Surrogate-model predictions

1. zircon-type HfSiO4, fluorine-tellurium pair (F(i)–Te(O)): ML-estimated HSE06 hybrid DFT E_bind ((Te(O)-F(i))••••• from Te(O)•••• + F(i)•, energy released on pairing) 1.99 eV
2. Si, complex of vanadium in an interstitial position and antimony at a substitutional site: estimated HSE06 hybrid DFT (remark: shallow levels aren't counted) (+1/0) thermodynamic transition level above the valence band edge 0.95 eV
3. AlAs, interstitial vanadium diffusion, singly positive: ML-predicted HSE06 hybrid DFT migration barrier 1.11 eV
4. rutile SnO2 (P42/mnm), interstitial H next to interstitial Li: ML-estimated HSE06 hybrid DFT E_bind ((H(i)-Li(i))•• from H(i)• + Li(i)•, energy released on pairing) -0.24 eV
5. GaSb (F-43m), Si migration by the interstitial mechanism, zinc-blende, charge +2: surrogate HSE06 hybrid DFT migration barrier 1.01 eV
6. TiSi2 (Fddd), diffusion of the Pt(Si)-Vac(Si) complex, C54: surrogate r2SCAN meta-GGA migration barrier 1.37 eV
7. ZnO, carbon-aluminum pair (C(O)–Al(Zn)): ML-estimated HSE06 hybrid DFT (remark: shallow levels aren't counted) (+1/0) thermodynamic transition level above the valence band edge 1.19 eV
8. beta-Si3N4 (P63/m), selenium-boron pair (Se(N)–B(Si)): estimated HSE06 hybrid DFT E_bind (neutral pair from neutral constituents, energy released on pairing) 5.79 eV
9. C (Fd-3m), oxygen-molybdenum pair (O(C)–Mo(C)): ML-predicted HSE06 hybrid DFT (remark: shallow levels aren't counted) (0/−1) thermodynamic transition level above the valence band edge 3.74 eV
10. HfZrO4 (Pc), Fe on Zr's site next to Mg on Zr's site, an ordered alloy: ML-HSE06 hybrid DFT E_bind ((Fe(Zr)-Mg(Zr))′′′′′ from Fe(Zr)′′′ + Mg(Zr)′′, energy released on pairing) -0.71 eV
11. GaN, oxygen-beryllium pair (O(i)–Be(i)): ML-estimated HSE06 hybrid DFT (remark: shallow levels aren't counted) (+2/0) thermodynamic transition level above the valence band edge 1.61 eV
12. zinc blende SiGe, tantalum-sodium pair (Ta(Si)–Na(Ge)), atomically ordered alloy: estimated HSE06 hybrid DFT (remark: shallow levels aren't counted) (0/−1) thermodynamic transition level above the valence band edge 0.52 eV